Predictions of a model fitted to DFT for materials that may not exist (not simulated directly):

With ML-r²SCAN+U+rVV10, we obtain for Cl₈F₃FeMoSn₂ (No. 2) an estimated bandgap energy of 2.01 eV. With ML-r2SCAN, we obtain for AlPd₂Zr (No. 166) an ωp of 5.18 eV. With ML-r2SCAN, we obtain for a-Co₆₉H₃₁ (density 2.260 g/cm³) (remark: a learned potential made the glass) a static relative permittivity of 13.9. Calculations on GeSb₂Te₄(0001) grown on Cu₃TaSe₄(110) with ML-r²SCAN+rVV10 with HSE06 band edges yield a VBM of the film relative to the substrate of 0.30 eV. With ML-HSE06, we obtain for Cs₂InLiP₂ (No. 156) an estimated bandgap energy of 1.35 eV. With ML-r2SCAN, we obtain for VPd9Al2 (P4/mmm) an E_f of -0.51 eV/atom. Calculations on BeF₈In₄Tl₂ (No. 129) with ML-r²SCAN+rVV10 yield an electron band mass of 0.46 m₀. With ML-r2SCAN, we obtain for Sr2MoO5 (C2/m) (remark: without LO-TO splitting) a highest optical phonon frequency at Γ of 922 cm-1.